Ba4OSe2S in Imma; ML-DFT-r2SCAN; r²SCAN energy gap without spin-orbit interaction 2.3 eV
Pb(SO4)2 in C2/m; ML-DFT-r2SCAN; r²SCAN energy gap without spin-orbit interaction 2.1 eV
monoclinic C32H24N2O2 in C2; ML-DFT-r2SCAN; r²SCAN energy gap without spin-orbit interaction 2.4 eV
triclinic Cs4Ba3Tl2Pb6Se12 in P-1; ML-DFT-r2SCAN; r²SCAN energy gap without spin-orbit interaction 1.5 eV